At the ML-r²SCAN+rVV10 level, the PdCs4Te2Cl2(131) surface [Cmmm] shows an ionization energy of 3.37 eV. At the ML-r2SCAN meta-GGA level, TaAl3 on H-terminated diamond(110) shows a specific interfacial energy of 0.89 J/m². At the ML-r2SCAN meta-GGA level, Cu4Mo3Nb3 [Amm2] shows an ω_p of 3.34 eV. According to ML-r2SCAN meta-GGA, Pd7Ag5 [Pmm2] has an estimated bandgap energy of 0.00 eV. At the ML-r²SCAN with hybrid band edges level, ML MoSe2 covered by a-Al2O3 (remark: a learned potential made the glass; this method failed a lab check) shows an electron injection barrier of 1.70 eV. At the ML-r2SCAN meta-GGA level, amorphous P11Se65S24 (remark: a learned potential made the glass) shows a static dielectric constant of 7.48. According to ML-GW (G₀W₀@HSE06), K4MnAl3O12H4 [P1] has an estimated bandgap energy of 4.38 eV. According to ML-r²SCAN+rVV10 with HSE06 band edges, SnF3(110) (Fm-3m) on top of BaSnO3(100) (Pm-3m) has a VBO (film − the substrate) of 0.44 eV. At the ML-r2SCAN meta-GGA level, the GaBiTl6(100) surface [Fm-3m] shows a γ_surf of 0.28 J/m². At the ML-r²SCAN and r²SCAN+rVV10 level, IrP3O9 [P-1] shows an optical dielectric constant of 2.90. According to ML-HSE06 hybrid DFT, a Li-for-Mg substitution (Li_{Mg}) in MgSeO4·H2O [C2/c] (remark: further charges may be stable) has a charge-state transition level (-/0) referenced to the VBM of 1.03 eV. According to ML-r²SCAN+U, the Ti_Ta + Ta_Ti antisite pair in TaTi2O6 [P42nm] (charge: 0) has an antisite pair formation energy (nearby sites) of -0.31 eV. According to ML-r²SCAN+rVV10 with HSE06 band edges, the Bi(0001)/ML ZrSe2 junction (remark: this method failed a lab check) has a Φ_Bn of 0.20 eV. According to ML-HSE06 hybrid DFT, VLiRbCl6 [P312] has an optical dielectric constant of 3.02. According to ML-r²SCAN, quasi-harmonic to first order, NbFe2B4 [Immm] has a r2SCAN-calculated average linear thermal expansivity at T = 300 K of 6.5 ppm/°C. According to ML-r2SCAN meta-GGA, amorphous cobalt-yttrium-iron (82 at.% Co, 15 at.% Y and 3 at.% Fe) (remark: a learned potential made the glass) has an E_form of 0.03 eV atom⁻¹.